Values estimated by a neural network for known or invented materials (not simulated directly):

Calculations on the Rh₃Se₈–Si(100) interface, with interfacial F with ML-r²SCAN yield an interface energy of -0.36 J/m^2.
With ML-HSE, we obtain for tetragonal Y₃SnN₄H [I4/mcm] an estimated Eg of 2.22 eV.
Calculations on monoclinic BaZn₃Al₃(001) surface [P2₁/m] with an ML model of the study of adsorption in HSE06 (starting from r²SCAN's structures) yield an adsorption energy E_ads of H at the HSE06 level of -0.25 eV.
With ML-r²SCAN, we obtain for paired Rb-on-Ba and Ba-on-Rb antisites in cubic RbBaHgSb [F-43m] (charge: 0) a defect formation energy E_form of a closely spaced antisite pair of 0.16 eV.
Calculations on orthorhombic K₄PbO₃ [Pbca] with ML-HSE yield an estimated Eg of 3.36 eV.
With ML-r²SCAN with hybrid band edges, we obtain for amorphous Y0.8Ra0.2O1.4 on 4H-SiC (remark: a learned potential made the glass; this method failed a lab check) an electron tunneling barrier of -0.28 eV.
Calculations on the (40-1) surface of SrLa5As6 [C2/m] with ML-r²SCAN+rVV10 yield a workfunction of 4.03 eV.
Calculations on PbS(100) with a ThN(110) overlayer, coincidence cell 3 with ML-r²SCAN+rVV10 with HSE06 band edges (remark: this method failed a lab check) yield a Schottky barrier to the conduction band of -0.22 eV.
With ML-r²SCAN, we obtain for tetragonal Li₉Ca₂MgOF₁₃ [I4/mmm] a compression modulus of 82 GPa.
Calculations on a native Ag interstitial in tetragonal InAgSe₂ [P4₁2₁2] with ML-HSE (remark: further charges may be stable) yield a charge-state transition level (+1/0) referenced to the VBM of 1.20 eV.
With ML-r²SCAN, we obtain for an AgSn/ZrO₂ gate stack (remark: a learned potential made the glass; this method failed a lab check) an EWF of 4.21 eV.
Calculations on monoclinic Fr₃Ca₂H₁₁RuPt [C2] with ML-r²SCAN (remark: without LO-TO splitting) yield a highest phonon wavenumber at q = 0 (without LO–TO splitting) of 1983 1/cm.
With ML-r²SCAN+rVV10 with HSE06 band edges, we obtain for Ba₂In₂O₅(100) with a ScAl₃(100) overlayer (remark: this method failed a lab check) a Schottky barrier to the conduction band of 0.13 eV.
Calculations on ZnIn4Ga2Ge2S12 [Pmn21] with ML-r²SCAN (remark: without LO-TO splitting) yield a highest phonon wavenumber at q = 0 (without LO–TO splitting) of 394 1/cm.
Calculations on the VPt₃–AlGaN₂(0001) interface with ML-r²SCAN yield an interface energy of 1.35 J/m^2.
With ML-r²SCAN+rVV10, we obtain for cubic PdSrCu [F-43m] an E_form of -0.22 eV/atom.
Calculations on a-Ti–Si–Zr–O–N (24.6 at.% Ti, 7.6 at.% Si, 2.4 at.% Zr, 57.5 at.% O and 7.8 at.% N) with ML-r²SCAN+rVV10 (remark: a learned potential made the glass) yield a mass per unit volume of 3.75 g/cm³.
Calculations on Mg migration by the interstitial mechanism in Mg2Nb2O7 [I-4m2] (charge: 2, path: the easiest) with ML-HSE06 on a learned potential's paths yield a migration barrier Em of 1.14 eV.
Calculations on a-La–Hf–O (23 at.% La, 14.1 at.% Hf and 62.8 at.% O) with ML-r²SCAN (remark: a learned potential made the glass) yield a low-frequency dielectric constant of 23.4.
Calculations on amorphous Mg68Si17Ta15 oxide with ML-r²SCAN+rVV10 (remark: a learned potential made the glass) yield a mass per unit volume of 4.22 g/cm³.
With ML-r²SCAN+rVV10, we obtain for Ga2Se2S [R32] (at 300 K) a lattice thermal conductivity κl in the absence of isotopic disorder of 4.9 W/m·K.
With ML-HSE, we obtain for rhombohedral Ac₂NiGeO₆ [R-3] an E_form of -2.65 eV/atom.
Calculations on cubic Cs₂KPO₄ [F-43m] with ML-r²SCAN yield an estimated Eg of 4.53 eV.
Calculations on LiZr2Al3Zn27Ga6 [P-6m2] with ML-r²SCAN yield an E_form of -0.08 eV/atom.